ML estimates for materials that may not exist (not calculations).

Task: estimate the ML-r2SCAN result for RbCl (Fm-3m, no. 225) (at 300 K).
Answer: isotopically pure κ_ph 2.97 W/(m·K)

Q: What does ML-r2SCAN give for Ga(SeO4)F (C2/c, no. 15) (at 300 K)?
A: The isotopically pure κ_ph is 4.4 W/(m·K).

Task: estimate the ML-r²SCAN+U result for Fe3(BO3)H3 (P1, no. 1) (at 300 K).
Answer: isotopically pure κ_ph 4.6 W/(m·K)

Task: estimate the ML-r2SCAN result for NaRhGeO4 (P21/m) (temperature: 300).
Answer: κ_L (avg., isotopically pure, 300 K, r2SCAN-BTE) 11.7 W/(m·K)

Q: What does ML-r²SCAN+rVV10 give for TlBiS2 (R-3m, no. 166) (at 300 K)?
A: The isotopically pure κ_ph is 1.19 W/(m·K).

Q: What does ML-r²SCAN+rVV10 give for Sr5CaGa2Sb2S12 (P21/c) (at 300 K)?
A: The isotopically pure κ_ph is 1.06 W/(m·K).

Q: What does ML-r2SCAN give for Be5NiSe6 (P42/mmc, no. 131) (temperature: 300)?
A: The κ_L (avg., isotopically pure, 300 K, r2SCAN-BTE) is 53 W/(m·K).

Task: estimate the ML-r2SCAN result for Au3Ge5P6 (I-43m) (at 300 K).
Answer: isotopically pure κ_ph 0.56 W/(m·K)

Q: What does ML-r2SCAN give for InGa(PO4)2 (C2/m, no. 12) (at 300 K)?
A: The isotopically pure κ_ph is 7.1 W/(m·K).

Q: What does ML-r2SCAN give for LuScAl2O6 (C2, no. 5) (at 300 K)?
A: The isotopically pure κ_ph is 9.3 W/(m·K).

Q: What does ML-r2SCAN give for AcAuO2 (R-3m, no. 166) (at 300 K)?
A: The isotopically pure κ_ph is 8.6 W/(m·K).

Task: estimate the ML-r2SCAN result for Na12B3N7 (P1).
Answer: κ_L (avg., isotopically pure, 300 K, r2SCAN-BTE) 1.65 W/(m·K)